Ta₁₄B₄SbMo₂N₇ (Cmc2₁)
functional: ML-r2SCAN+rVV10
bulk modulus B: 299 GPa

TiSi (110) on a CoSi₂ (110) substrate
functional: ML-r2SCAN+rVV10
remark: this method failed a lab check
work of separation: 3.07 J/m2

EuSrI₃Br (R3m), (011̄5)-oriented surface
functional: ML-r2SCAN
IP: 3.64 eV

1L TiS₃ supported on Cu (100)
functional: ML-r2SCAN+rVV10 with HSE06 band edges
remark: this method failed a lab check
E_c − E_F at the interface: 0.20 eV

rubidium lead oxide (Rb₄PbO₄) (P1̄)
functional: ML-r2SCAN
remark: without LO-TO splitting
highest-frequency Γ mode without LO–TO splitting: 557 cm^-1

barium gold selenide (BaAuSe) (P6₃/mmc), Seᵢ migration, path: the easiest
functional: ML-r2SCAN+rVV10 on a learned potential's paths
migration energy: 0.41 eV

GaAs0.5P0.5/Zn0.75Mg0.25S0.75Te0.25 on GaAs(110)
functional: ML-HSE06 + SOC
remark: this method failed a lab check
ΔE_c (Zn₀.₇₅Mg₀.₂₅S₀.₇₅Te₀.₂₅ relative to GaAs₀.₅P₀.₅): -0.03 eV

calcium yttrium sulfide (CaY₂S₄) (Pnma), (001)-oriented surface, from the bulk band edges
functional: ML-HSE06
IP: 6.47 eV

copper zinc aluminum sulfide (CuZn₂AlS₄) (I4̄2m)
functional: ML-r2SCAN
r2SCAN electronic dielectric constant: 5.77

CaWO₄ (001)/MnS (100) heterostructure
functional: ML-r2SCAN+rVV10 with HSE06 band edges
ΔE_v (CaWO₄ relative to MnS): -3.56 eV

a-Ba₀.₇Si₀.₃O₀.₉₅N₀.₂₄ on top of SiGe₃
functional: ML-r2SCAN with hybrid band edges
remark: a learned potential made the glass; this method failed a lab check
CBO (Ba₀.₇Si₀.₃O₀.₉₅N₀.₂₄ minus SiGe₃): 1.61 eV

I4Cl (P1), (001) surface
functional: ML-BEEF-vdW, on RPBE's structures
BEEF-vdW nitrogen adsorption energy E_ads: 2.10 eV

β-AlIn₀.₅Ga₀.₅O₃–β-Al₀.₅In₀.₂₅Ga₁.₂₅O₃ heterointerface on a (001) β-Al₀.₅In₀.₂₅Ga₁.₂₅O₃ substrate
functional: an ML model of a dielectric-dependent hybrid + SOC
remark: this method failed a lab check
ΔE_c (β-Al₀.₅In₀.₂₅Ga₁.₂₅O₃ relative to β-AlIn₀.₅Ga₀.₅O₃): 0.05 eV

gadolinium manganese cobalt phosphide (Gd₂Mn₃Co₉P₇) (P6̄)
functional: ML-r2SCAN
estimated E_gap: 0.00 eV

amorphous Sn₀.₅₈Hf₀.₄₂Ox
functional: ML-r2SCAN+rVV10
remark: a learned potential made the glass
tensile modulus: 136 GPa

Y4HfZr3N6 (C2/m), N migration by the interstitial mechanism, path: the easiest
functional: ML-r2SCAN on a learned potential's paths
migration energy: 1.70 eV

Au (100) on top of Ba₄As₂O (110)
functional: ML-r2SCAN+rVV10 with HSE06 band edges
remark: this method failed a lab check
E_c − E_F at the interface: 0.95 eV

In₀.₃₁₂₅Ga₀.₆₈₇₅As₀.₇₅Sb₀.₂₅–CdS heterointerface on a (110) MgSe substrate
functional: ML-HSE06 + SOC
remark: this method failed a lab check
ΔE_v (In₀.₃₁₂₅Ga₀.₆₈₇₅As₀.₇₅Sb₀.₂₅ relative to CdS): 1.70 eV

Li2Mg2N (R-3m), (0001) surface
functional: ML-r2SCAN
WF: 3.39 eV

cesium strontium fluoride (Cs₆SrF₈) (Fm3̄m)
functional: ML-r2SCAN
m_h: 3.9 m_e

cesium selenide (Cs₂Se) (Pnma)
functional: ML-r2SCAN+rVV10
Tr(κ_L)/3 of the isotopically pure material at 300 K (BTE, r2SCAN functional): 0.41 W m-1 K-1

AgY₅BS₉ (P1), (010)-oriented surface
functional: ML-r2SCAN
specific surface energy: 0.60 J/m2

zirconium nickel boride (ZrNi₂B₂) (I4/mmm), (301)-oriented surface
functional: an ML model of the study of adsorption in HSE06 (starting from r2SCAN's structures)
HSE06 adsorption energy of H: -0.89 eV

a-ZrO₂–crystalline CuNb interface
functional: ML-r2SCAN
remark: a learned potential made the glass
ideal work of separation with unrelaxed surfaces: 3.10 J/m2